formula; symmetry; system; functional; remark; result
Ti₇GeO₁₆; P1; Ge self-interstitial; ML-DD-RSH-CAM; further charges may be stable; (+1/0) defect level above the top of the valence band 4.32 eV
amorphous SiO₂/HfO₂ with a mixed-oxide dipole layer (75% Pb, 25% Ac); -; -; ML-r2SCAN meta-GGA; "a learned potential made the glass; this method failed a lab check; the HfO2 is largely crystalline"; threshold-voltage change (ΔVTH) -0.872 V